Estimates, from a fitted model

Columns: ML-estimated highest optical mode frequency [cm-1]; ML-estimated Debye characteristic temperature [K]; ML-estimated compression modulus [GPa]; ML-estimated melting point [K]
Ca6Co6NiO16: 690, 419, 132, 1700
Tb₁.₃Ca₃.₇Ge₄: 250, 310, 58, 1700
HfO₃: 990, 427, 160, 2000
KCdO₃Br₀.₈Cl₀.₂C: 1500, 261, 44.3, 1100
LiIn(TiO3)2: 760, 539, 141, 1700
C₀.₅Zn₀.₅: 960, 468, 123, 1400
Na₆Mn₁₀Ge₄Pd₃C₆: 690, 328, 74, 1200
Ti₆OCl₅: 520, 333, 57, 1300